| Crystal | Symmetry | Case | Theory | Remark | Result |
|---|---|---|---|---|---|
| AgCd₆KSe₇ | P4₂nm | - | ML-r2SCAN+rVV10 | - | formation energy from the elements -0.71 eV/atom |
| AlGaAs₂ (001) with a Zr₃Cu₄Si₂ overlayer | - | - | ML-r2SCAN with HSE06 band edges | this method failed a lab check | electron injection barrier 0.81 eV |
| Ca(001) on Mo-ended Mo3Si(001) (A15 structure) | - | - | ML-r2SCAN+rVV10 | this method failed a lab check | interfacial work of separation 2.10 J/m2 |
| BiTeF | P2₁ | - | ML-HSE06 | - | high-frequency dielectric constant ε∞ 10.7 |
| FrK3Na2As2 | R3 | - | ML-HSE06 | - | predicted band gap 0.82 eV |
| SrGe2O2P2 | R-3m | - | ML-HSE06+D3 | - | formation energy from the elements -1.31 eV/atom |
| orthorhombic platinum dioxide (100) on a hexagonal silver cobalt oxide (101̄0) substrate | - | - | ML-r2SCAN+rVV10 with HSE06 band edges | - | ΔEv (PtO₂ relative to AgCoO₂) 0.23 eV |
| ZrTiV3Fe2O13 | Pnnm | - | ML-r2SCAN+U | without LO-TO splitting | maximum zone-center phonon frequency (no LO-TO splitting) 907 1/cm |
| AlMgSbSe | R3m | - | ML-r2SCAN | - | predicted band gap 1.47 eV |
| Hf6Fe2Ni4Ir2W | P-3m1 | - | ML-r2SCAN | - | ωp 2.57 eV |
| Ga₈GeO₁₄ | Pmc2₁ | - | ML-r2SCAN | - | electron effective mass m* 0.33 m0 |
| Fm-3m Al(111) on Pnma Cr3C(010), fit 2 | - | - | ML-r2SCAN+rVV10 | this method failed a lab check | interfacial work of separation 4.63 J/m2 |
| PbTiO3/CaHf0.75Sn0.25O3 on KTa0.75Nb0.25O3(001) | - | - | an ML model of a dielectric-dependent hybrid + spin-orbit coupling | this method failed a lab check | ΔEv (PbTiO₃ relative to CaHf₀.₇₅Sn₀.₂₅O₃) 1.63 eV |
| a-Hf₀.₆Mg₀.₄S₁.₆ on a 4H-SiC substrate | - | - | ML-r2SCAN with hybrid band edges | a learned potential made the glass; this method failed a lab check | electron tunneling barrier 0.29 eV |
| melt-quenched amorphous 49.2HfO₂·41.5ZrO₂·9.3Y₂O₃ | - | - | ML-r2SCAN+rVV10 | a learned potential made the glass | mass per unit volume 7.27 g/cm3 |
| Pr₂O₂CN₂ | P3̄m1 | - | ML-r2SCAN | - | effective hole mass 3.06 m0 |
| Si₄Se₇ | Cmce | - | ML-HSE06+D3 | - | predicted band gap 2.79 eV |
| Zr₆SbO₁₂ | R3̄ | - | ML-r2SCAN | - | εs 30.0 |
| Co₁₁NbO₂₀In₄ | Pmc2₁ | - | ML-r2SCAN+U | - | incompressibility 169 GPa |
| AlSiAsO₆ | P2/m | temperature: 300 | ML-r2SCAN | - | isotropic average of the lattice thermal conductivity tensor at room temperature without isotopic disorder (phonon Boltzmann equation, r2SCAN meta-GGA) 38 W/(m K) |
| cubic zirconium carbide (100) grown on rhombohedral RbHoS₂ (101̄4) | - | - | ML-r2SCAN+rVV10 | this method failed a lab check | interfacial work of separation 0.73 J/m2 |
| ordered W₀.₇₅Mo₀.₂₅Se₀.₅S₁.₅ | P6̄m2 | - | ML-r2SCAN and r2SCAN+rVV10 | - | high-frequency dielectric constant ε∞ 11.4 |
| In₃TaBa₃C₃N | P1 | - | ML-r2SCAN, quasi-harmonic to first order | - | r²SCAN orientation-averaged coefficient of linear thermal expansion at room temperature 12.0 10⁻⁶/K |
| PbBa₃N | Pm3̄m | - | ML-r2SCAN, quasi-harmonic to first order | - | r²SCAN orientation-averaged coefficient of linear thermal expansion at room temperature 15.8 10⁻⁶/K |